Properties predicted by machine learning for possibly hypothetical materials:

glassy 47.1Al$_2$O$_3$-35.3SiO$_2$-17.6MgO (mol%); an ML model of a learned potential; density ρ: 2.73 g/cm3
glassy Si$_{0.64}$Mg$_{0.22}$Y$_{0.14}$O$_{1.585}$N$_{0.083}$; ML-r²SCAN (remark: a learned potential made the glass); formation energy E$_f$: -2.93 eV per atom
Na$_4$Cd$_3$V$_3$O$_{12}$Cl (No. 218); ML-r²SCAN; estimated energy gap: 3.86 eV
Ca$_2$Ag$_3$AlSn$_4$ (No. 107); ML-r²SCAN; plasma frequency: 4.54 eV
amorphous Ti92Te8 oxide; ML-r2SCAN+rVV10 (remark: a learned potential made the glass); ΔE$_f$: -3.11 eV per atom
glassy Ge$_{33}$Ga$_{26}$Sb$_4$S$_{37}$; ML-r2SCAN+D3 (remark: a learned potential made the glass); formation energy E$_f$: -0.31 eV per atom
amorphous Si76Fe18Ca6 oxide; ML-r2SCAN+rVV10 (remark: a learned potential made the glass); density ρ: 2.60 g/cm3
Nb$_2$V$_3$Si (No. 194); ML-r²SCAN; ρ(300 K): 64 μΩ cm
CaY$_7$Ag$_2$GeSi$_6$N$_3$ (No. 8), neutral V$_\text{Y}$, Y-rich; ML-r²SCAN; energy of formation: 4.17 eV
F-43m CdTe(110) on Fm-3m MgO(100); ML-r2SCAN+rVV10 with HSE06 band edges; valence band offset ΔE$_v$ (positive if lower in MgO): 1.09 eV
P-3m1 SrMg2Sb2(0001) on Fm-3m CaF2(111); ML-r2SCAN+rVV10 with HSE06 band edges; valence band offset ΔE$_v$ (positive if lower in CaF$_2$): 6.63 eV
TiPt$_8$ in contact with β-Ga$_2$O$_3$(100); ML-r²SCAN; interfacial energy: 1.32 J/m2
amorphous Sb47Al25Zn15Sn13 oxide; ML-r²SCAN (remark: a learned potential made the glass); static dielectric constant ε$_0$: 13.0
glassy Se$_{28}$Ge$_{29}$Te$_{43}$; ML-r2SCAN+rVV10 (remark: a learned potential made the glass); E: 19.2 GPa
In$_{0.25}$Ga$_{0.75}$As$_{0.0625}$P$_{0.9375}$/InGaAs (6.25% In) interface, coherently strained to (001)-oriented InP; ML-HSE06 + SOC (remark: this method failed a lab check); valence band offset ΔE$_v$ (positive if lower in In$_{0.0625}$Ga$_{0.9375}$As): -0.26 eV
Zr$_5$Si$_3$ in contact with β-Ga$_2$O$_3$(001); ML-r2SCAN with HSE06 band edges (remark: this method failed a lab check); n-type Schottky barrier: -0.04 eV